# Learned estimates of DFT results for possibly hypothetical materials (not calculations)

hexagonal C(0001) contact to NaI(100) | ML-r2SCAN+rVV10 with HSE06 band edges (remark: this method failed a lab check) | electron barrier 2.79 eV
P6/mmm YSi2(10-10) on F-43m AlSb(110) | ML-r2SCAN+rVV10 with HSE06 band edges (remark: this method failed a lab check) | electron barrier 0.94 eV
Th(111) contact to PtP2(100) | ML-r2SCAN+rVV10 with HSE06 band edges (remark: this method failed a lab check) | electron barrier 0.97 eV
P42/mnm CrO2(100) on R-3m Sb2Te3(0001) | ML-r2SCAN+rVV10 with HSE06 band edges (remark: this method failed a lab check) | electron barrier 0.46 eV
W2B(001) contact to ZrGeO4(001) | ML-r2SCAN+rVV10 with HSE06 band edges (remark: this method failed a lab check) | electron barrier 1.40 eV
CrB4(001) contact to Ca2SiO4(100) | ML-r2SCAN+rVV10 with HSE06 band edges (remark: this method failed a lab check) | electron barrier 2.16 eV
TaB(001) contact to GeSe(100) | ML-r2SCAN+rVV10 with HSE06 band edges (remark: this method failed a lab check) | electron barrier 0.40 eV
Pm-3m AuZn(110) on P4/nmm NaMgAs(001) | ML-r2SCAN+rVV10 with HSE06 band edges (remark: this method failed a lab check) | electron barrier 1.10 eV
Al(100) contact to tetragonal ZrO2(100) | ML-r2SCAN+rVV10 with HSE06 band edges (remark: this method failed a lab check) | electron barrier 0.98 eV
Im-3m K(110) on I41/amd TiO2(101) | ML-r2SCAN+rVV10 with HSE06 band edges (remark: this method failed a lab check) | electron barrier 0.11 eV
Fe(100) contact to CaMg2N2(0001) | ML-r2SCAN+rVV10 with HSE06 band edges (remark: this method failed a lab check) | electron barrier 1.48 eV
Pnma TiSi(210) on Pnma SnSe(100) | ML-r2SCAN+rVV10 with HSE06 band edges (remark: this method failed a lab check) | electron barrier 0.27 eV
ScAl3(100) contact to In4Se3(010) | ML-r2SCAN+rVV10 with HSE06 band edges (remark: this method failed a lab check) | electron barrier 0.05 eV
YZn(100) contact to CaS(100) | ML-r2SCAN+rVV10 with HSE06 band edges (remark: this method failed a lab check) | electron barrier 0.39 eV
Pm-3m TiRu(110) on P-3m1 SnS2(0001) | ML-r2SCAN+rVV10 with HSE06 band edges (remark: this method failed a lab check) | electron barrier 0.66 eV
Pm-3m Ni3Ge(100) on I4/mmm Ba4Sb2O(001) | ML-r2SCAN+rVV10 with HSE06 band edges (remark: this method failed a lab check) | electron barrier 0.03 eV